Surrogate-model predictions for real and hypothetical materials (not simulated directly):

ML-HSE06 with spin–orbit coupling run on interface of InₓGa₁₋ₓP (x = 0.25) with AlₓGa₁₋ₓAs (x = 0.125), strained to GaAs (110) (remark: this method failed a lab check) finished: valence band offset Ev(In₀.₂₅Ga₀.₇₅P) − Ev(Al₀.₁₂₅Ga₀.₈₇₅As) = -0.34 eV